- NbC (100)/ML h-BN: ML-r2SCAN+rVV10 with HSE06 band edges (remark: this method failed a lab check) Schottky barrier to the conduction band 2.13 eV
- Mo (111)/ML TiS3: ML-r2SCAN+rVV10 with HSE06 band edges (remark: this method failed a lab check) Schottky barrier to the conduction band 0.05 eV
- NbS2/ML PtS2: ML-r2SCAN+rVV10 with HSE06 band edges (remark: this method failed a lab check) Schottky barrier to the conduction band 1.78 eV
- monolayer WSi2N4 on Ga(010): ML-r2SCAN+rVV10 with HSE06 band edges (remark: this method failed a lab check) Schottky barrier to the conduction band 1.43 eV
- monolayer GaS on Cu(111): ML-r2SCAN+rVV10 with HSE06 band edges (remark: this method failed a lab check) Schottky barrier to the conduction band 0.55 eV
- PtTe2/ML SnO: ML-r2SCAN+rVV10 with HSE06 band edges (remark: this method failed a lab check) Schottky barrier to the conduction band 2.05 eV
- monolayer α-In2Se3 (tetrahedral In down) on Ru(0001): ML-r2SCAN+rVV10 with HSE06 band edges (remark: this method failed a lab check) Schottky barrier to the conduction band 0.15 eV
- monolayer GeS on Ga(010): ML-r2SCAN+rVV10 with HSE06 band edges (remark: this method failed a lab check) Schottky barrier to the conduction band 1.03 eV
- VS2/ML PdSe2: ML-r2SCAN+rVV10 with HSE06 band edges (remark: this method failed a lab check) Schottky barrier to the conduction band 1.64 eV
- Ir (111)/ML PtS2: ML-r2SCAN+rVV10 with HSE06 band edges (remark: this method failed a lab check) Schottky barrier to the conduction band 1.27 eV
- PdTe2/ML WSSe (Se side down): ML-r2SCAN+rVV10 with HSE06 band edges (remark: this method failed a lab check) Schottky barrier to the conduction band 1.37 eV
- Al (110)/ML WSSe (S side down): ML-r2SCAN+rVV10 with HSE06 band edges (remark: this method failed a lab check) Schottky barrier to the conduction band 0.31 eV
- Mo (110)/ML SnS: ML-r2SCAN+rVV10 with HSE06 band edges (remark: this method failed a lab check) Schottky barrier to the conduction band 0.88 eV
- HfSiS/ML WSSe (S side down): ML-r2SCAN+rVV10 with HSE06 band edges (remark: this method failed a lab check) Schottky barrier to the conduction band 0.79 eV
- NbS2/ML WS2: ML-r2SCAN+rVV10 with HSE06 band edges (remark: this method failed a lab check) Schottky barrier to the conduction band 1.98 eV
- Pb (100)/ML GeS: ML-r2SCAN+rVV10 with HSE06 band edges (remark: this method failed a lab check) Schottky barrier to the conduction band 0.88 eV
- monolayer WSSe (S side down) on Y(0001): ML-r2SCAN+rVV10 with HSE06 band edges (remark: this method failed a lab check) Schottky barrier to the conduction band 0.61 eV
- Pd (100)/ML α-In2Se3 (octahedral In down): ML-r2SCAN+rVV10 with HSE06 band edges (remark: this method failed a lab check) Schottky barrier to the conduction band -0.15 eV
- monolayer SnO on Os(10-10): ML-r2SCAN+rVV10 with HSE06 band edges (remark: this method failed a lab check) Schottky barrier to the conduction band 1.95 eV
- Cu (110)/ML HfS2: ML-r2SCAN+rVV10 with HSE06 band edges (remark: this method failed a lab check) Schottky barrier to the conduction band 0.27 eV
- NiSi2 (111)/ML WSSe (Se side down): ML-r2SCAN+rVV10 with HSE06 band edges (remark: this method failed a lab check) Schottky barrier to the conduction band 1.13 eV
- Au (110)/ML HfSe2: ML-r2SCAN+rVV10 with HSE06 band edges (remark: this method failed a lab check) Schottky barrier to the conduction band 0.23 eV
- NbSe2/ML HfSe2: ML-r2SCAN+rVV10 with HSE06 band edges (remark: this method failed a lab check) Schottky barrier to the conduction band 0.88 eV
- HfSiS/ML MoSSe (Se side down): ML-r2SCAN+rVV10 with HSE06 band edges (remark: this method failed a lab check) Schottky barrier to the conduction band 1.17 eV
- Pt3Sn (111)/ML PtS2: ML-r2SCAN+rVV10 with HSE06 band edges (remark: this method failed a lab check) Schottky barrier to the conduction band 1.05 eV
- ZrSiTe/ML SnSe2: ML-r2SCAN+rVV10 with HSE06 band edges (remark: this method failed a lab check) Schottky barrier to the conduction band 0.24 eV
- IrTe2/ML Bi2Se3: ML-r2SCAN+rVV10 with HSE06 band edges (remark: this method failed a lab check) Schottky barrier to the conduction band -0.40 eV
- Ir (111)/ML WSSe (Se side down): ML-r2SCAN+rVV10 with HSE06 band edges (remark: this method failed a lab check) Schottky barrier to the conduction band 1.15 eV
- monolayer HfS2 on Au(111): ML-r2SCAN+rVV10 with HSE06 band edges (remark: this method failed a lab check) Schottky barrier to the conduction band 0.31 eV
- monolayer MoS2 on Td-WTe2: ML-r2SCAN+rVV10 with HSE06 band edges (remark: this method failed a lab check) Schottky barrier to the conduction band 0.52 eV
- Rh (111)/ML MoSSe (S side down): ML-r2SCAN+rVV10 with HSE06 band edges (remark: this method failed a lab check) Schottky barrier to the conduction band 0.74 eV
- IrO2 (110)/ML MoS2: ML-r2SCAN+rVV10 with HSE06 band edges (remark: this method failed a lab check) Schottky barrier to the conduction band 1.25 eV